A fitted model's guesses:

Crystal, Method, Remark, Formation energy [eV/atom]
amorphous Zn62Si20W18 oxide, ML-r2SCAN+rVV10, a learned potential made the glass, -2.10
"As–Te–Se glass (53 at.% As, 25 at.% Te and 22 at.% Se)", ML-r2SCAN+rVV10, a learned potential made the glass, 0.07
"gallium-germanium-tellurium glass (25 at.% Ga, 25 at.% Ge and 50 at.% Te)", ML-r2SCAN+rVV10, a learned potential made the glass, -0.12
amorphous Y56Hf44 oxynitride with 79% N, ML-r2SCAN+rVV10, a learned potential made the glass, -2.16
amorphous Si61B17Mg12Y10 oxide, ML-r2SCAN+rVV10, a learned potential made the glass, -2.99
"Fe–Pb–Co glass (81 at.% Fe, 15 at.% Pb and 4 at.% Co)", ML-r2SCAN, a learned potential made the glass, 0.20
amorphous Na35Si34Al31 oxynitride with 15% N, ML-r2SCAN+rVV10, a learned potential made the glass, -2.61
amorphous C81Ba11Ta8 oxide, ML-r2SCAN+rVV10, a learned potential made the glass, -2.38
"Ge–Sb–Te–Se glass (8 at.% Ge, 27 at.% Sb, 7 at.% Te and 58 at.% Se)", ML-r2SCAN+rVV10, a learned potential made the glass, -0.16
amorphous Sb9Te55S36, ML-r2SCAN+rVV10, a learned potential made the glass, 0.07
amorphous As31Se47S22, ML-r2SCAN+rVV10, a learned potential made the glass, -0.01
"Zr-Al-O-N glass (cation ratio Zr:Al = 63:37, N/(N+O) = 0.21)", ML-r2SCAN+rVV10, a learned potential made the glass, -3.05
"Si-Al-La-O-N glass (cation ratio Si:Al:La = 69:21:10, N/(N+O) = 0.15)", ML-r2SCAN+rVV10, a learned potential made the glass, -2.77
Mg0.64Ti0.36Ox glass, ML-r2SCAN+rVV10, a learned potential made the glass, -3.12
amorphous Hf51Al29Si20 oxide, ML-r2SCAN+rVV10, a learned potential made the glass, -3.42
"Si-Y-O-N glass (cation ratio Si:Y = 89:11, N/(N+O) = 0.11)", ML-r2SCAN+rVV10, a learned potential made the glass, -2.80